# Surrogate-model predictions for materials that may not exist (not first-principles results)

ML-r²SCAN+rVV10 gives PuSnSe₄ (C2/m) an average volume per atom of 27.3 Å³ per atom. ML-DFT (r2SCAN) gives Nb₃Pt₄Ga₂ (C2/m) a negative of the ratio of the real to the imaginary part of the permittivity at 633 nm of 0.02. ML-DFT (r2SCAN) gives BaMg₂AuSi (I4mm) a B/G of 1.74. ML-DFT (r2SCAN) predicts that CuCr₅Se₈ (C2/m) has a total DOS at the Fermi energy calculated with SOC of 0.258 per eV per atom.